Estimates, from a fitted model

For each compound: ML-estimated energy gap [eV]; ML-estimated thermal conductivity [W/m·K]
Ni0.04Pb0.96Te0.5Se0.35S0.15 = 0.31, 0.78
In2Ag2GeTe6 = 0.86, 0.64
Ba7Ge3Pt2O15 = 2.70, 1.6
Ca4Ta2Fe2W2O17 = 1.95, 1.7
N0.34Nd3O3P0.66 (C2/m) = 1.66, 2.0
InTeSnAs = 0.19, 1.7
Cu1.52Ag0.48ZnSnSe4 = 0.98, 1.7
Al2Tb3Se7I = 2.15, 0.72
LiMgSbSe4 = 1.54, 1.1
Sr3Te2S = 3.58, 3.5
Tl2Ru2O7 = 0.41, 3.8
Cs(AsS2)2 = 2.28, 0.9
P3AgS2O13 = 2.62, 2.5
MnNiP8 (P-31c) = 0.17, 6.5
AgSbP2Se6 = 1.67, 1.2
Ga2CuO4 = 2.66, 6.2
K2In0.13Sn0.87I5.91 = 1.40, 0.40
VAgS3 = 0.61, 0.9
Cu0.03K0.97TlO = 1.66, 1.2
NaCa2TiSi1.98Pd0.02O8F = 3.96, 1.8
ZnGa2GeAs4 = 1.20, 10
BaK(PSe3)2 = 2.64, 0.71
Cd0.97Cu0.03S (P63mc) = 2.34, 7.5
Lu0.17Sc0.83FeO3 = 1.99, 5.2
BaTa1.6Nb0.4Bi2O9 (I4/mmm) = 3.33, 1.5
Mo0.97W0.03Rh2O6 (P42/mnm) = 0.70, 7.3
Ce0.12Y1.88O3 = 5.43, 6.8
CdIn4OSb4 = 0.27, 2.0
BaZrS0.18Se2.82 = 1.25, 0.75
SnZn4Te5 = 1.51, 1.9
Cd2AgGaTe4 = 1.17, 1.4
Na2Si2Hg3Se0.2S7.8 = 2.83, 0.55